Estimated by a model fitted to DFT

[surrogate HSE] polar orthorhombic HfO2 in Pca2_1, complex formed by a C interstitial defect and a Na interstitial defect: binding energy (positive if they attract) (between neutral defects) = 2.4 eV
[surrogate HSE] zinc-blende GaAs in F-43m, complex formed by an O-on-As substitution and an O-on-As substitution: binding energy (positive if they attract) (Fermi level at the valence band's top) = 0.16 eV
[ML-predicted HSE] HfZrO4 in Pc, complex formed by a Ca-on-Zr substitution and a Ti-on-Hf substitution, an ordered alloy: binding energy (positive if they attract) (between neutral defects) = 0.46 eV
[surrogate HSE] c-Si, complex formed by an Ag substitutional and a P substitutional: binding energy (positive if they attract) (Fermi level at the conduction band's bottom) = 1.43 eV
[ML-predicted HSE] 4H-SiC, complex formed by a N-on-C substitution and a Pd-on-Si substitution: binding energy (positive if they attract) (between neutral defects) = 3.16 eV
[ML-predicted HSE] cassiterite (SnO2), complex formed by a P-on-O substitution and a Co interstitial defect: binding energy (positive if they attract) (Fermi level at the conduction band's bottom) = 0.9 eV
[ML-estimated HSE] 2H-AlN, complex formed by a Sb-on-Al substitution and the N self-interstitial: binding energy (positive if they attract) (Sb_Al(+2) + N_i(-1) → Sb_Al–N_i(+1)) = 1.73 eV
[surrogate HSE] tetragonal SrTiO3 in I4/mcm, complex formed by a Zn-on-Ti substitution and a Ni interstitial defect: binding energy (positive if they attract) (between neutral defects) = 3.96 eV
[estimated HSE] 2H-WS2 in P63/mmc, Hf on W's site next to interstitial Cu: binding energy (positive if they attract) (Hf_W(-1) + Cu_i(+1) → Hf_W–Cu_i(0)) = 0.82 eV
[ML-estimated HSE] beta-Ga2O3, complex formed by an Y-on-Ga substitution and a Cu interstitial defect: binding energy (positive if they attract) (Y_Ga(0) + Cu_i(+2) → Y_Ga–Cu_i(+2)) = 0.06 eV
[ML-predicted HSE] 2H-WSe2, complex formed by a B-on-W substitution and an O-on-Se substitution: binding energy (positive if they attract) (B_W(-3) + O_Se(0) → B_W–O_Se(-3)) = 0.05 eV
[surrogate HSE] 2H-MoS2 in P63/mmc, Fe on Mo's site next to Na on Mo's site: binding energy (positive if they attract) (between neutral defects) = 0.37 eV
[ML-estimated HSE] BN in F-43m, Se on N's site next to interstitial Be: binding energy (positive if they attract) (Se_N(+1) + Be_i(0) → Se_N–Be_i(+1)) = 0.69 eV
[ML-HSE] zinc-blende AlAs in F-43m, complex formed by a Ta-on-Al substitution and a Li interstitial defect: binding energy (positive if they attract) (between neutral defects) = 0.27 eV
[estimated HSE] bixbyite In2O3 in Ia-3, complex formed by a Hf-on-In substitution and a Sr-on-In substitution: binding energy (positive if they attract) (Hf_In(+1) + Sr_In(-1) → Hf_In–Sr_In(0)) = 0.53 eV
[ML-predicted HSE] rutile (TiO2), complex formed by a Li-on-Ti substitution and the Ti self-interstitial: binding energy (positive if they attract) (Li_Ti(-3) + Ti_i(+2) → Li_Ti–Ti_i(-1)) = 0.89 eV